Surrogate-model predictions

Formula & Method & Remark & Work of separation [J/m²] \\
\hline
P6/mmm YB2(10-11) on R-3m CuRhO2(10-14) & ML-predicted r2SCAN+rVV10 & this method failed a lab check: work of separation & 3.9 \\
Cu$_2$CdSiTe$_4$(110) covered by KLuS$_2$(10$\bar{1}$4) & ML-predicted r2SCAN+rVV10 & - & 0.5 \\
Fm-3m NaI(100) on R-3m AgInO2(01-12) & ML-predicted r2SCAN+rVV10 & - & 0.5 \\
Sc$_5$Ge$_3$(0001) covered by TiAl(110) & ML-predicted r2SCAN+rVV10 & - & 2.3 \\
BAsO$_4$(100) covered by NbTe$_4$(110) & ML-predicted r2SCAN+rVV10 & this method failed a lab check: work of separation & 0.2 \\
InSe(0001) [P6$_3$/mmc] covered by YZn(110) & ML-predicted r2SCAN+rVV10 & this method failed a lab check: work of separation & 1.5 \\
MoO$_3$(100) covered by PtSi(101) & ML-predicted r2SCAN+rVV10 & this method failed a lab check: work of separation & 1.1 \\
AgGaS$_2$(101) covered by Nb$_5$B$_6$(010) & ML-predicted r2SCAN+rVV10 & this method failed a lab check: work of separation & 2.8 \\
Fm-3m ZrN(100) on P4mm PbTiO3(100) & ML-predicted r2SCAN+rVV10 & this method failed a lab check: work of separation & 1.9 \\
La$_2$O$_2$Te(101) covered by TlAgTe(100) & ML-predicted r2SCAN+rVV10 & - & 0.6 \\
P6/mmm ScB2(0001) on Cmcm YSi(111) & ML-predicted r2SCAN+rVV10 & - & 3.6 \\
film of K2PtCl4(001) [P4/mmm] on TiS3(001) [P21/m] & ML-predicted r2SCAN+rVV10 & - & 0.2 \\
I4/mmm ZrAl3(001) on Cmcm YGe(001) & ML-predicted r2SCAN+rVV10 & - & 1.9 \\
ZnGa$_2$O$_4$(100) covered by LaSe(100) & ML-predicted r2SCAN+rVV10 & this method failed a lab check: work of separation & 2.8 \\
Ag$_3$Sn(100) covered by YMg(111) & ML-predicted r2SCAN+rVV10 & - & 2.3 \\
PbS(111) covered by Mg$_2$NF(101) & ML-predicted r2SCAN+rVV10 & - & 0.5 \\